- Mg2SiO4 (100) with a Pb (001) overlayer: ML-r²SCAN+rVV10 with HSE06 band edges n-type SBH 3.59 eV
- LaGaO3 (120) with a Rh (111) overlayer: ML-r²SCAN+rVV10 with HSE06 band edges n-type SBH 2.77 eV
- Sn(100) on Si3N4(10−10) (α-silicon nitride structure): ML-r²SCAN+rVV10 with HSE06 band edges n-type SBH 3.97 eV
- Zn(0001) on HfSiO4(100) (zircon structure): ML-r²SCAN+rVV10 with HSE06 band edges n-type SBH 2.09 eV
- Mo(110) on Li2CO3(001) (zabuyelite structure): ML-r²SCAN+rVV10 with HSE06 band edges n-type SBH 3.33 eV
- Ga(010) on TiO2-ended BaTiO3(001) (cubic perovskite structure): ML-r²SCAN+rVV10 with HSE06 band edges n-type SBH -0.02 eV
- CaCO3 (10−14) with a TiN (001) overlayer: ML-r²SCAN+rVV10 with HSE06 band edges n-type SBH 2.23 eV
- La-terminated La2SiO5 (010) with an In (101) overlayer: ML-r²SCAN+rVV10 with HSE06 band edges n-type SBH 2.13 eV
- ZnO (10−10) with a Zr (0001) overlayer: ML-r²SCAN+rVV10 with HSE06 band edges n-type SBH -0.25 eV
- Y2O3 (110) with a Rh (111) overlayer: ML-r²SCAN+rVV10 with HSE06 band edges n-type SBH 2.73 eV
- BaWO4 (001) with a Cu (001) overlayer: ML-r²SCAN+rVV10 with HSE06 band edges n-type SBH 1.86 eV
- Li2CO3 (001) with a CuAu (101) overlayer: ML-r²SCAN+rVV10 with HSE06 band edges n-type SBH 4.33 eV
- corundum-structured Al2O3 (11−20) with a NiAl (110) overlayer: ML-r²SCAN+rVV10 with HSE06 band edges n-type SBH 3.25 eV
- YPO4 (100) with a CoAl (110) overlayer: ML-r²SCAN+rVV10 with HSE06 band edges n-type SBH 3.53 eV
- La2SiO5 (100) with a CuPd (110) overlayer: ML-r²SCAN+rVV10 with HSE06 band edges n-type SBH 3.20 eV
- SnO2 (110) with a NiAl (110) overlayer: ML-r²SCAN+rVV10 with HSE06 band edges n-type SBH -0.32 eV